Q: What does ML-HSE give for F on O's site in Cu2O [Pn-3m] (remark: further charges may be stable)?
A: The transition level above valence band (+1/0) is 0.3 eV.

Q: What does ML-r²SCAN+rVV10 with HSE06 band edges give for interstitial Zn in cubic Ba$_{3}$Zn$_{3}$Bi$_{4}$ [I-43d, No. 220] (remark: further charges may be stable)?
A: The transition level above valence band (+1/0) is 0.4 eV.

Q: What does ML-DD-RSH-CAM give for F on the O site in orthorhombic ScRuNOF$_{6}$ [Imm2, No. 44] (remark: further charges may be stable)?
A: The transition level above valence band (+1/0) is 2.8 eV.

Q: What does ML-r²SCAN with HSE06 band edges give for the Li interstitial in monoclinic Lu$_{2}$WO$_{6}$ [P2/c, No. 13] (remark: further charges may be stable)?
A: The transition level above valence band (+1/0) is 3.9 eV.

Q: What does ML-HSE give for Al replacing Mg in cubic ordered Mg$_{0.25}$Hg$_{0.75}$Se [P-43m, No. 215] (remark: further charges may be stable)?
A: The transition level above valence band (+1/0) is 0.8 eV.

Q: What does ML-HSE give for Mg replacing Al in monoclinic AlTaO$_{4}$ [C2/m, No. 12] (remark: further charges may be stable)?
A: The transition level above valence band (+1/0) is 0.6 eV.

Task: estimate the ML-DD-RSH-CAM result for F replacing Te in hexagonal MgTe [P6$_{4}$22, No. 181] (remark: further charges may be stable).
Answer: transition level above valence band (+1/0) 2.3 eV

Q: What does ML-HSE give for C replacing O in orthorhombic Ba$_{2}$SrO$_{3}$ [Immm, No. 71] (remark: further charges may be stable)?
A: The transition level above valence band (+1/0) is 2.1 eV.